The ML-estimated workfunction of Nb2SnTe4 (P21/c) is 4.7 electronvolts. Here we consider GaSnTe, which has an ML-estimated work function of 4.8 eV.